* CuCa(OH)4 in P21/c, (100) surface: ML-r2SCAN+U+rVV10 ionization energy 4.93 eV
* Ca2BeSb2 in No. 122, (100)-oriented surface: ML-r2SCAN+rVV10 ionization energy 3.94 eV
* RaAlSnH in No. 156, (10-12)-oriented surface: ML-r2SCAN+rVV10 ionization energy 3.64 eV
* CdSe in R3m, (11-20) surface: ML-r²SCAN ionization energy 6.02 eV